Output of a DFT surrogate for possibly hypothetical materials.

1. Rh2NiCs2Se6 (space group #12): ML-r²SCAN shifted to the HSE06 gap limiting efficiency of a 0.5-micrometre-thick solar cell based on the direct absorption spectrum 26.7 %
2. HfKNaCl6 (space group #163): ML-r²SCAN+rVV10 shifted to the HSE06 gap limiting efficiency of a 0.5-micrometre-thick solar cell based on the direct absorption spectrum 0.0 %
3. HgCs2GeTe4 (space group #121): ML-r²SCAN+rVV10 shifted to the HSE06 gap limiting efficiency of a 0.5-micrometre-thick solar cell based on the direct absorption spectrum 15.8 %
4. SnAg2BaS4 (space group #23): ML-r²SCAN shifted to the HSE06 gap limiting efficiency of a 0.5-micrometre-thick solar cell based on the direct absorption spectrum 6.3 %
5. H8C14SN6 (space group #15): ML-r²SCAN shifted to the HSE06 gap limiting efficiency of a 0.5-micrometre-thick solar cell based on the direct absorption spectrum 4.3 %
6. K3O5NaS (space group #33): ML-r²SCAN shifted to the HSE06 gap limiting efficiency of a 0.5-micrometre-thick solar cell based on the direct absorption spectrum 0.0 %
7. WLaO4Cl (space group #1): ML-r²SCAN shifted to the HSE06 gap limiting efficiency of a 0.5-micrometre-thick solar cell based on the direct absorption spectrum 0.0 %
8. SrTl2Se2 (space group #166): ML-r²SCAN+rVV10 shifted to the HSE06 gap limiting efficiency of a 0.5-micrometre-thick solar cell based on the direct absorption spectrum 14.6 %
9. Mg3Cd2Si5Sn5O25 (space group P21): ML-r²SCAN shifted to the HSE06 gap limiting efficiency of a 0.5-micrometre-thick solar cell based on the direct absorption spectrum 0.0 %
10. VSr2F6 (space group C2/c): ML-r²SCAN+U+rVV10 shifted to the HSE06 gap limiting efficiency of a 0.5-micrometre-thick solar cell based on the direct absorption spectrum 0.1 %
11. H6OF4 (space group #2): ML-r²SCAN+rVV10 shifted to the HSE06 gap limiting efficiency of a 0.5-micrometre-thick solar cell based on the direct absorption spectrum 0.0 %
12. MoV2SiO6 (space group #1): ML-r²SCAN+U shifted to the HSE06 gap limiting efficiency of a 0.5-micrometre-thick solar cell based on the direct absorption spectrum 21.7 %
13. HfSc2Cs2Te6 (space group #12): ML-r²SCAN shifted to the HSE06 gap + SOC limiting efficiency of a 0.5-micrometre-thick solar cell based on the direct absorption spectrum 13.6 %
14. ZnSe2O5 (space group #15): ML-r²SCAN+rVV10 shifted to the HSE06 gap limiting efficiency of a 0.5-micrometre-thick solar cell based on the direct absorption spectrum 0.0 %
15. GaMg3NdBaO7 (space group #186): ML-r²SCAN shifted to the HSE06 gap limiting efficiency of a 0.5-micrometre-thick solar cell based on the direct absorption spectrum 0.0 %
16. Ag3Mn(AsO4)2 (space group P-1): ML-r²SCAN+U shifted to the HSE06 gap limiting efficiency of a 0.5-micrometre-thick solar cell based on the direct absorption spectrum 9.1 %